SrBiGaO4 [Cmcm] by ML-PBEsol+U => low-frequency dielectric constant 27.8
Bi8O13 [P1] by ML-r²SCAN => predicted VBM–CBM gap 1.70 eV